Estimates from a network trained on simulations for real and hypothetical materials

With ML-r2SCAN+rVV10, we obtain for the Ni<sub>3</sub>N(0001) (P6<sub>3</sub>22)/CaZn<sub>2</sub>P<sub>2</sub>(0001) (P-3m1) interface (remark: this method failed a lab check) an interfacial work of separation of 2.32 J m-2.